However they are worded, all statements below give machine-learned estimates of the named method's results, not calculations or measurements. Some random noise has been added.

The table lists the ML-estimated HSE06 trap binding energy (last interstitial only, all species neutral, positive if trapped) for diamond cubic Si (Fd-3m) containing interstitial Li attached to a vacancy whose nearest neighbours include one Sn as 1.1 eV.
Estimated work of separation (relaxed separated slabs minus the joined interface, per unit area, with the impurity on its preferred side) for Au(001) bonded to β-gallia-structured Ga$_{2}$O$_{3}$(010) with Al at a coverage of 1/4 ML in between (remark: not checked against measurements) (ML-estimated r2SCAN): about 1.66 J m⁻².
ML-estimated HSE06 predicts the interstitial detachment energy (cost of moving the added interstitial far from the cluster, all species neutral) for the Cr_i defect trapped by a vacant site bordered by two As in substitutional positions in diamond-cubic Ge to be 3.2 eV.
ML-estimated r2SCAN predicts the solute segregation energy (energy with the dopant at its preferred interface site less that with it in the semiconductor) for the Sn_Ge substitutional defect at the Ge(001) face beneath a layer of a-Lu$_{2}$O$_{3}$ (remark: an idealized interface; a learned potential made the glass) to be -0.3 eV.
Property: film-substrate work of separation (including relaxation, with the impurity remaining on the surface where it is more stable); system: Sc$_{2}$O$_{3}$(110) coated with Ca(111), with an amount of B equivalent to 1.45 ML at the boundary (remark: not checked against measurements); ML-estimated r2SCAN value: about 0.96 J m⁻².
